Calculated results with some random noise added

- zinc-blende ZnSe, diffusion of interstitial N, 1+ charge state, unpaired electrons: 2: approximate r2SCAN meta-GGA (remark: If the spin changes on the way, to 0 unpaired electrons, the barrier in r2SCAN could be as low as 0.99 eV; If the spin changes on the way, to 0 unpaired electrons, the barrier in HSE06 could be as low as 1.06 eV; In r2SCAN, in the smaller cell, this record's own spin lies at only 0.99 eV at the highest saddle of the path with 0 unpaired electrons) migration barrier (in all three dimensions) 1.25 eV
- Y3Al5O12 (Ia-3d), Cu migration by the interstitial mechanism, garnet, charge +1: approximate r2SCAN meta-GGA migration barrier (in all three dimensions) 0.09 eV
- monoclinic hafnia, diffusion of interstitial Cu, 2+ charge state, unpaired electrons: 1: approximate HSE06 hybrid DFT migration barrier (in all three dimensions) 2.96 eV
- InGaAs2 (P-4m2), Ti migration by the interstitial mechanism, ordered zinc-blende, charge +2, unpaired electrons: 2: approximate r2SCAN meta-GGA migration barrier (within the (0 0 1) plane) 1.07 eV
- rock-salt titanium carbide, vacancy-mediated O diffusion on the C sublattice: approximate r2SCAN meta-GGA migration barrier (in all three dimensions) 3.4 eV
- zinc-blende boron nitride, diffusion of interstitial H, 1- charge state: approximate r2SCAN meta-GGA migration barrier (in all three dimensions) 1.05 eV
- 3C-silicon carbide, diffusion of interstitial Pt, 2+ charge state: approximate r2SCAN meta-GGA migration barrier (in all three dimensions) 1.91 eV
- rock-salt tantalum carbide, diffusion of interstitial F: approximate r2SCAN meta-GGA migration barrier (in all three dimensions) 1.61 eV